## monoclinic SrNa3Cs3F8 (space group P2/c, No. 13)
ML-r²SCAN+rVV10 results
predicted min. direct gap (incl. SOC): 6.6 eV